| Formula | Symmetry | System | Method | Remark | Result |
|---|---|---|---|---|---|
| As2 Ba1 Cr4 Ga2 Se9 | No. 14 | temp. 300 K | ML-r²SCAN | - | lattice thermal conductivity κ_pure of isotopically pure material 1.25 W m⁻¹ K⁻¹ |
| Zn(0001)/Al-terminated Ti2AlN(0001) interface | - | - | ML-r2SCAN+rVV10 | this method failed a lab check | interfacial work of separation 1.67 J/m2 |
| CuFeP (copper iron phosphide) | No. 62 | Fe diffusing interstitially, path: the easiest | ML-r2SCAN on a learned potential's paths | - | activation energy for migration 0.96 eV |
| Nb-Al-Bi compound Nb6AlBi | No. 28 | - | ML-r²SCAN | - | enthalpy of formation -0.11 eV/atom |
| In0.75Al0.1875Ga0.0625P/Al0.375Ga0.625As0.5Sb0.5 heterojunction on a (001) InP substrate | - | - | ML-HSE06 with spin–orbit coupling | this method failed a lab check | valence-band edge of the first layer above that of the second layer -0.69 eV |
| CdS(10-10) [P63mc] on a SrGd2O4(100) [Pnma] substrate | - | - | ML-r2SCAN+rVV10 with HSE06 band edges | 4f levels left out | valence-band edge of the film above that of the substrate 0.21 eV |
| InxAl1−xAs (x = 0.3125)/InAs1−xPx (x = 0.8125) heterojunction on a (001) In0.5625Al0.4375As substrate | - | - | ML-HSE06 with spin–orbit coupling | this method failed a lab check | valence-band edge of the first layer above that of the second layer 0.05 eV |
| Na2 Se4 Si1 Zn1 | No. 125 | - | ML-r2SCAN+rVV10 | - | predicted energy gap 2.31 eV |
| InxAl1−xP (x = 0.125)/AlxGa1−xP (x = 0.625) heterojunction on a (001) InP substrate | - | - | ML-HSE06 with spin–orbit coupling | this method failed a lab check | valence-band edge of the first layer above that of the second layer -0.18 eV |
| interface between ZrCu5 and ZnO(000-1) | - | - | ML-r²SCAN | - | γ_int -1.52 J/m2 |
| As2 Ba1 O8 Zn2 | No. 14 | Ba vacancy, optimal growth conditions for forming the defect | ML-r2SCAN with HSE06 band edges | further charges may be stable | formation energy with the Fermi level at midgap 2.50 eV |
| Rb16Ag8O39F9 | Pm | - | ML-r2SCAN+U | - | effective mass of holes 8.4 m_e |